Machine-learning estimates, not calculations

estimated r²SCAN+rVV10 run on Cmcm BaZnOS(010) on P-4m2 InGaAs2(100) [zincblende (110)] finished: W_sep = 0.38 J m-2
estimated r²SCAN+rVV10 run on TaB₂ (101̄1)/Rh₂O₃ (010) interface (remark: this method failed a lab check: work of separation) finished: W_sep = 3.15 J m-2
estimated r²SCAN+rVV10 run on Ba₃As₂O₈ (0001)/Ba₂MgWO₆ (111) interface finished: W_sep = 1.62 J m-2
estimated r²SCAN+rVV10 run on In (110)/TaNi₂ (001) interface finished: W_sep = 2.93 J m-2